Within ML-r²SCAN+rVV10, amorphous Fe63Al37 oxide (remark: a learned potential made the glass) is found to have a mean bond distance of 1.95 angstrom.
Ti64B22Al14 metallic glass was studied in ML-r2SCAN meta-GGA (remark: a learned potential made the glass), where its mean bond distance equals 2.72 angstrom.
a-HfO2-Ta2O5-La2O3 (molar ratio 83.7:14:2.3) was studied in ML-r²SCAN+rVV10 (remark: a learned potential made the glass), where its mean bond distance equals 2.10 angstrom.
Within ML-r²SCAN+rVV10, a-MgO-WO3-HfO2 (molar ratio 62:22:16) (remark: a learned potential made the glass) is found to have a mean bond distance of 2.00 angstrom.
amorphous Sr54Ta46 oxide was studied in ML-r²SCAN+rVV10 (remark: a learned potential made the glass), where its mean bond distance equals 2.33 angstrom.
a-Y2O3-B2O3 (33 mol% B2O3, balance Y2O3) was studied in ML-r²SCAN+rVV10 (remark: a learned potential made the glass), where its mean bond distance equals 2.14 angstrom.
Within ML-r²SCAN+rVV10, a-As64N29Ti7 (2.502 g/cc) (remark: a learned potential made the glass) is found to have a mean bond distance of 2.18 angstrom.
Within ML-r²SCAN+rVV10, amorphous ZrO2-doped Y2O3 (7.7 mol% ZrO2) (remark: a learned potential made the glass) is found to have a mean bond distance of 2.28 angstrom.
Within ML-r2SCAN meta-GGA, Co77Hf9Mo8B6 metallic glass (remark: a learned potential made the glass) is found to have a mean bond distance of 2.56 angstrom.
Within ML-r²SCAN+rVV10, amorphous C76Si24 at 2.770 g/cm³ (remark: a learned potential made the glass) is found to have a mean bond distance of 1.71 angstrom.
a-Si0.78N0.14H0.08 (2.099 g/cc) was studied in ML-r²SCAN+rVV10 (remark: a learned potential made the glass), where its mean bond distance equals 2.23 angstrom.
Within ML-r²SCAN+rVV10, a-La2O3-SiO2 (molar ratio 58.7:41.3) (remark: a learned potential made the glass) is found to have a mean bond distance of 2.35 angstrom.
a-Se87Ge5Te5As3 was studied in ML-r²SCAN+rVV10 (remark: a learned potential made the glass), where its mean bond distance equals 2.39 angstrom.
a-Zr0.54Hf0.46O1.13N0.58 was studied in ML-r²SCAN+rVV10 (remark: a learned potential made the glass), where its mean bond distance equals 2.14 angstrom.
a-Al2O3-BaO (molar ratio 41.8:58.2) was studied in ML-r²SCAN+rVV10 (remark: a learned potential made the glass), where its mean bond distance equals 2.32 angstrom.
Within ML-r²SCAN+rVV10, a-Se56Ge30S14 (remark: a learned potential made the glass) is found to have a mean bond distance of 2.35 angstrom.
Within ML-r2SCAN meta-GGA, Zr37Ti34Ni29 metallic glass (remark: a learned potential made the glass) is found to have a mean bond distance of 2.91 angstrom.
Within ML-r²SCAN+rVV10, a-Ge66Ag34 (remark: a learned potential made the glass) is found to have a mean bond distance of 2.69 angstrom.
Within ML-r²SCAN+rVV10, a-C65Si35 (2.632 g/cc) (remark: a learned potential made the glass) is found to have a mean bond distance of 1.81 angstrom.
a-ZrO2-Al2O3-Ta2O5 (molar ratio 83.7:11.6:4.7) was studied in ML-r²SCAN+rVV10 (remark: a learned potential made the glass), where its mean bond distance equals 2.07 angstrom.
amorphous Si64Al31B5 oxynitride with 61% N was studied in ML-r²SCAN+rVV10 (remark: a learned potential made the glass), where its mean bond distance equals 1.74 angstrom.
Within ML-r²SCAN+rVV10, amorphous La40Ta30Hf17Si13 oxynitride with 7% N (remark: a learned potential made the glass) is found to have a mean bond distance of 2.22 angstrom.
a-Hf54Ga32S14 was studied in ML-r²SCAN+rVV10 (remark: a learned potential made the glass), where its mean bond distance equals 2.87 angstrom.
Co72Hf17B11 metallic glass was studied in ML-r2SCAN meta-GGA (remark: a learned potential made the glass), where its mean bond distance equals 2.56 angstrom.
Within ML-r²SCAN+rVV10, a-ZrO2-TiO2-Ta2O5 (molar ratio 42.6:39.1:18.3) (remark: a learned potential made the glass) is found to have a mean bond distance of 2.03 angstrom.
Within ML-r²SCAN+rVV10, amorphous Sc53Ta47 oxide (remark: a learned potential made the glass) is found to have a mean bond distance of 2.05 angstrom.
a-Te47Sb27Se26 was studied in ML-r²SCAN+rVV10 (remark: a learned potential made the glass), where its mean bond distance equals 2.78 angstrom.
a-Fe52Sb38S10 was studied in ML-r²SCAN+rVV10 (remark: a learned potential made the glass), where its mean bond distance equals 2.66 angstrom.
a-Ga2O3-In2O3-SnO2-Al2O3 (molar ratio 27.4:24.2:38.7:9.7) was studied in ML-r²SCAN+rVV10 (remark: a learned potential made the glass), where its mean bond distance equals 2.02 angstrom.
Within ML-r²SCAN+rVV10, amorphous B54Si36Zn10 oxide (remark: a learned potential made the glass) is found to have a mean bond distance of 1.53 angstrom.
amorphous Nb86Zr14 oxide was studied in ML-r²SCAN+rVV10 (remark: a learned potential made the glass), where its mean bond distance equals 1.98 angstrom.
Within ML-r²SCAN+rVV10, amorphous C44La56 at 2.608 g/cm³ (remark: a learned potential made the glass) is found to have a mean bond distance of 2.64 angstrom.